# Estimates from a network trained on simulations for materials that may not exist (not first-principles results)

Within ML-r2SCAN with HSE06 band edges, Ca vacancy in CaGdTh(PO4)3 in P1 (in the growth that favours it most) (remark: further charges may be stable) is found to have a defect formation energy with EF halfway between the VBM and CBM of -0.4 eV.
Within ML-r2SCAN with HSE06 band edges, a Mg atom occupying a Cu lattice site in kiddcreekite Cu6SnWS8 (in the growth regime where the defect forms most readily) (remark: further charges may be stable) is found to have a defect formation energy with EF halfway between the VBM and CBM of 1.0 eV.
Within an ML model of the study of a defect (r2SCAN, against HSE06's band edges), the Ru interstitial in Sc3AlO6 in No. 148 (remark: further charges may be stable) is found to have a mid-gap defect formation energy in the most favourable chemical-potential limit of 5.0 eV.
A Ba atom occupying a Sr lattice site in SrZn4O5 in No. 12 (in the growth regime where the defect forms most readily) was studied in ML-r2SCAN with HSE06 band edges (remark: further charges may be stable), where its defect formation energy with EF halfway between the VBM and CBM equals 0.7 eV.
Within an ML model of the study of a defect (r2SCAN+rVV10, against HSE06's band edges), a Br atom occupying a Se lattice site in ordered Hg0.25Zn0.75Se in No. 31 (remark: further charges may be stable) is found to have a mid-gap defect formation energy in the most favourable chemical-potential limit of 0.4 eV.
A F-site vacancy in SrTiF6 in No. 166 (in the growth regime where the defect forms most readily) was studied in ML-r2SCAN with HSE06 band edges (remark: further charges may be stable), where its defect formation energy with EF halfway between the VBM and CBM equals -1.5 eV.
A F atom occupying a S lattice site in Ag2ZnIn2S5 in No. 8 (in the growth regime where the defect forms most readily) was studied in ML-r2SCAN with HSE06 band edges (remark: further charges may be stable), where its defect formation energy with EF halfway between the VBM and CBM equals 0.9 eV.
An Y atom occupying a Ba lattice site in BaCaAsF in No. 129 (in the growth regime where the defect forms most readily) was studied in ML-r2SCAN with HSE06 band edges (remark: further charges may be stable), where its defect formation energy with EF halfway between the VBM and CBM equals 0.6 eV.
Within ML-r2SCAN+rVV10 with HSE06 band edges, an O atom occupying a Sb lattice site in ordered Ba1.5Ca1.5SbN in No. 194 (in the growth regime where the defect forms most readily) (remark: further charges may be stable) is found to have a defect formation energy with EF halfway between the VBM and CBM of 2.2 eV.
Within ML-r2SCAN+rVV10 with HSE06 band edges, In on Ag's site in AgAl3As2Te2 in P-4m2 (in the growth that favours it most) (remark: further charges may be stable) is found to have a defect formation energy with EF halfway between the VBM and CBM of 1.3 eV.
Mo on Ta's site in BTaO4 in Pnna was studied in an ML model of the study of a defect (r2SCAN, against HSE06's band edges) (remark: further charges may be stable), where its mid-gap defect formation energy in the most favourable chemical-potential limit equals 0.0 eV.
The Cu interstitial in ordered Hf0.875Zr0.125O2 in No. 1 was studied in an ML model of the study of a defect (r2SCAN, against HSE06's band edges) (remark: further charges may be stable), where its mid-gap defect formation energy in the most favourable chemical-potential limit equals 3.3 eV.
A P atom occupying a Se lattice site in HgBeSe2 in No. 122 (in the growth regime where the defect forms most readily) was studied in ML-r2SCAN with HSE06 band edges (remark: further charges may be stable), where its defect formation energy with EF halfway between the VBM and CBM equals 0.8 eV.
A native F interstitial in LaOF in No. 14 (in the growth regime where the defect forms most readily) was studied in ML-r2SCAN with HSE06 band edges (remark: further charges may be stable), where its defect formation energy with EF halfway between the VBM and CBM equals -0.5 eV.
Within ML-r2SCAN with HSE06 band edges, the H interstitial in BiTa7O19 in No. 188 (in the growth regime where the defect forms most readily) (remark: further charges may be stable) is found to have a defect formation energy with EF halfway between the VBM and CBM of 0.0 eV.
A F atom occupying an O lattice site in Ba3Pb3W2O12 in No. 15 (in the growth regime where the defect forms most readily) was studied in ML-r2SCAN with HSE06 band edges (remark: further charges may be stable), where its defect formation energy with EF halfway between the VBM and CBM equals 0.1 eV.
Within ML-r2SCAN+rVV10 with HSE06 band edges, a P atom occupying a Ge lattice site in Sc2GeSe4 in No. 227 (in the growth regime where the defect forms most readily) (remark: further charges may be stable) is found to have a defect formation energy with EF halfway between the VBM and CBM of 1.1 eV.
Within ML-r2SCAN with HSE06 band edges, interstitial Ge in Fe2GeO5 in Cmcm (in the growth that favours it most) (remark: further charges may be stable) is found to have a defect formation energy with EF halfway between the VBM and CBM of 0.8 eV.
Within ML-r2SCAN+rVV10 with HSE06 band edges, a Cr-site vacancy in MgCr4CuSn2Se11 in No. 216 (in the growth regime where the defect forms most readily) (remark: further charges may be stable) is found to have a defect formation energy with EF halfway between the VBM and CBM of 1.7 eV.
Interstitial Li in AuGaS2 in Cc (in the growth that favours it most) was studied in ML-r2SCAN with HSE06 band edges (remark: further charges may be stable), where its defect formation energy with EF halfway between the VBM and CBM equals 1.3 eV.
A Sb atom occupying a S lattice site in AgScP2S6 in No. 163 (in the growth regime where the defect forms most readily) was studied in ML-r2SCAN+rVV10 with HSE06 band edges (remark: further charges may be stable), where its defect formation energy with EF halfway between the VBM and CBM equals 2.0 eV.
Within ML-r2SCAN with HSE06 band edges, an O atom occupying a P lattice site in ZnP2 in No. 14 (in the growth regime where the defect forms most readily) (remark: further charges may be stable) is found to have a defect formation energy with EF halfway between the VBM and CBM of 2.2 eV.
Within ML-r2SCAN+rVV10 with HSE06 band edges, a Cl atom occupying a Se lattice site in TeSe5 in No. 5 (in the growth regime where the defect forms most readily) (remark: further charges may be stable) is found to have a defect formation energy with EF halfway between the VBM and CBM of 1.3 eV.
Within an ML model of the study of a defect (r2SCAN, against HSE06's band edges), the H interstitial in MgGeO3 in No. 63 (remark: further charges may be stable) is found to have a mid-gap defect formation energy in the most favourable chemical-potential limit of 0.6 eV.